Crystal & Symmetry & System & Functional & Valence band maximum below the vacuum level [eV] \\
\hline
Bi1 Cu1 O1 Se1(100) surface & P4/nmm & from the bulk band edges & ML-r2SCAN meta-GGA & 4.16 \\